{"compound": "CaZnF₄ (001)/RbTbSe₂ (101̄4) interface", "method": "ML-r2SCAN+rVV10 with HSE06 band edges", "remark": "4f levels left out", "valence band offset E_v(CaZnF₄) − E_v(RbTbSe₂) [eV]": -4.95}
{"compound": "MgBe₃S₄", "space_group": "R3m", "method": "ML-r²SCAN", "isotropic average of the lattice thermal conductivity tensor at room temperature without isotopic disorder (phonon Boltzmann equation, r2SCAN meta-GGA) [W/(m K)]": 28.9}
{"compound": "Mg3WO6", "space_group": "R3", "method": "ML-r2SCAN, quasi-harmonic to first order", "mean linear thermal expansion coefficient at room temperature from r2SCAN [×10⁻⁶ K⁻¹]": 8.9}
{"compound": "SrBa₂WN₄", "space_group": "Pmn2₁", "method": "ML-r²SCAN", "predicted band gap [eV]": 2.13}
{"compound": "hexagonal yttrium disilicide (112̄0)/magnesium aluminate (110) Schottky contact", "method": "ML-r2SCAN+rVV10 with HSE06 band edges", "remark": "this method failed a lab check", "φ_Bn [eV]": 2.87}
{"compound": "Ti₂Ru₃As₂", "space_group": "R3m", "method": "ML-r²SCAN", "high-frequency dielectric constant ε_∞": 26.6}
{"compound": "palladium monotelluride (101̄0)/lanthanum oxyorthosilicate (010) Schottky contact", "method": "ML-r2SCAN+rVV10 with HSE06 band edges", "remark": "this method failed a lab check", "φ_Bn [eV]": 3.69}
{"compound": "La₅SbTe₄", "space_group": "I4/m", "method": "ML-r2SCAN+rVV10", "predicted band gap [eV]": 0.00}
{"compound": "junction between AlSb₀.₂₅P₀.₇₅ and gallium arsenide, pseudomorphic on In₀.₈₁₂₅Al₀.₁₈₇₅P(001)", "method": "ML-HSE06 + spin-orbit coupling", "remark": "this method failed a lab check", "valence band offset E_v(AlP₀.₇₅Sb₀.₂₅) − E_v(GaAs) [eV]": -0.36}
{"compound": "Ba₂FeZn", "space_group": "Pmn2₁", "method": "ML-r²SCAN", "bulk modulus K [GPa]": 17.8}
{"compound": "junction between magnesium telluride and germanium, pseudomorphic on Si₀.₇₅Ge₀.₂₅(001)", "method": "ML-HSE06 + spin-orbit coupling", "remark": "this method failed a lab check", "conduction band offset E_c(Ge) − E_c(MgTe) [eV]": -0.19}
{"compound": "lanthanum monotelluride/AlGaSb₂ (110) interface", "method": "ML-r2SCAN with HSE06 band edges", "remark": "this method failed a lab check", "φ_Bn [eV]": 0.50}
{"compound": "amorphous Ga8Se92", "method": "an ML model of a learned potential", "mass per unit volume [g cm⁻³]": 4.16}
{"compound": "Al0.1875Ga0.8125P/Al0.9375Ga0.0625As0.125P0.875 on Al0.5Ga0.5P(001)", "method": "ML-HSE06 + spin-orbit coupling", "remark": "this method failed a lab check", "conduction band offset E_c(Al₀.₉₃₇₅Ga₀.₀₆₂₅As₀.₁₂₅P₀.₈₇₅) − E_c(Al₀.₁₈₇₅Ga₀.₈₁₂₅P) [eV]": -0.45}
{"compound": "Sc9Mg2Te9", "space_group": "I4/mmm", "method": "ML-HSE06", "predicted band gap [eV]": 0.00}
{"compound": "monolayer SnSe2 on Cu(100)", "method": "ML-r2SCAN+rVV10 with HSE06 band edges", "remark": "this method failed a lab check", "φ_Bn [eV]": 0.14}
{"compound": "P63/mmc Ta3AlC2(0001) on P-1 CaGe2O5(10-1)", "method": "ML-r2SCAN+rVV10 with HSE06 band edges", "remark": "this method failed a lab check", "φ_Bn [eV]": 1.08}
{"compound": "Mg₃N₂ (magnesium nitride)", "space_group": "Ia3̄", "system": "Li_Mg defect", "method": "ML-r2SCAN with HSE06 band edges", "remark": "further charges may be stable", "(0/-1) thermodynamic transition level above the valence band edge [eV]": 0.84}
{"compound": "TbPdGe", "space_group": "I41md", "system": "(112) surface", "method": "ML-r²SCAN", "E_ads(O) from r2SCAN [eV]": -1.50}
{"compound": "glassy As₀.₁₃Sb₀.₀₅Se₀.₈₂", "method": "ML-r2SCAN+rVV10", "remark": "a learned potential made the glass", "modulus of elasticity [GPa]": 13.3}
{"compound": "Cu5ScO4", "space_group": "Immm", "system": "at 300 K", "method": "ML-r²SCAN", "lattice thermal conductivity without isotope scattering [W/(m K)]": 5.1}
{"compound": "Mg₂Al₂O₅", "space_group": "P4₃2₁2", "method": "ML-r2SCAN and HSE06", "low-frequency dielectric constant": 7.9}
{"compound": "(041) YMg₅Rh surface", "space_group": "Cmcm", "method": "ML-r²SCAN", "work function φ [eV]": 3.43}
{"compound": "Ag2MgGeTe4", "space_group": "I-4", "method": "ML-r2SCAN+rVV10", "conduction-band effective mass [m_0]": 0.190}